# ML estimates for known or invented materials (not simulated directly)

We ran ML-r2SCAN+rVV10 on Cs3ZnNiBr7 (cesium zinc nickel bromide) in P-1 and found that its equivalent Debye temperature for the first phonon frequency moment is 181 K.
We ran ML-r2SCAN shifted to the HSE06 gap on Mg4SnN4 (magnesium tin nitride) in P-1 and found that its photovoltaic efficiency limit of a 0.5 μm film from direct optical transitions is 22 %.
We ran ML-r2SCAN+rVV10 shifted to the HSE06 gap on LaYTe3 (lanthanum yttrium telluride) in Pnma and found that its long-wavelength refractive index is 3.1.
We ran ML-r2SCAN+rVV10 on ordered MnS0.5Se1.5 in Pm and found that its cohesive energy including spin-orbit coupling is 3.7 eV/atom.